Estimated by a model fitted to DFT

{"formula": "4H-SiC", "sg": "P63mc", "case": "Cl on C's site next to O on C's site", "xc": "ML-HSE06", "remark": "shallow levels aren't counted", "+5/+3 charge-state transition energy above the VBM [eV]": 0.49}
{"formula": "polar orthorhombic HfO2", "case": "nearest-neighbour pair of the V_Hf defect and a single Al atom replacing Hf", "xc": "ML-estimated HSE06", "remark": "shallow levels aren't counted", "position of the -1/-2 level above the VBM [eV]": 1.95}